Neural-network predictions for real and hypothetical materials (not first-principles results):

We ran ML-r²SCAN+rVV10 with HSE06 band edges on ZrIr3(110) on BeO(10-10) (remark: this method failed a lab check) and found that its ΦBn is 5.05 eV.

When Fe2B(101) on Bi2TeO6(110) is calculated with ML-r²SCAN+rVV10 with HSE06 band edges (remark: this method failed a lab check), the ΦBn is 0.18 eV.

When MoSi2(001) on TaRuSb(110) is calculated with ML-r²SCAN+rVV10 with HSE06 band edges (remark: this method failed a lab check), the ΦBn is 0.56 eV.

When ZrC(100) on MgF2(110) is calculated with ML-r²SCAN+rVV10 with HSE06 band edges (remark: this method failed a lab check), the ΦBn is 2.35 eV.